Estimates, from a fitted model

For each compound: ML-estimated volume per atom [Å³]; ML-estimated Knoop hardness [gigapascals]; ML-estimated characteristic Debye temperature [kelvins]
SbBrSF10 is 17.01 1.00 152
KMg2V3Cu1.6Ba0.4O12 is 12.82 7.1 448
SnIn2Te3 is 31.1 1.31 168
Sr2BeNi2(SO)2 is 15.47 5.4 328
cesium dibromoiodide is 39.3 0.424 103
Nd4GaSb0.9Ho0.1S9 is 23.0 3.43 274
GaCa3Cs3As4 is 33.1 2.41 178
Ca4Cr8Ba5O21 is 13.38 8.1 423
PrNdZn is 28.2 1.27 177
Co3NaAs4H8IO16 is 11.64 2.60 360
Rb2Cd5N4 is 18.80 2.77 240
Pnma K2F is 32.4 0.406 193
SiAs2SO4 is 17.19 2.55 279
Cr2HfO10 is 15.43 4.16 283
Ba2PI is 40.2 1.76 171
K1.98Cs0.02PdN4O12 (P21/c, #14) is 14.40 1.20 240
ordered K1.5Li1.5VF6 is 13.58 3.41 371
LaBa3P3 is 31.5 2.69 222
ZrRhPb2O6 is 13.15 6.2 331
Cd2Ba5As4O2 is 26.6 2.90 215
Cu11Mg3 (Amm2, #38) is 13.19 3.43 310
YSmBa3S6 is 27.8 2.69 254
Ni4Zn4ZrO2 is 12.38 5.7 347
Ba2PH4F13 is 12.59 1.02 257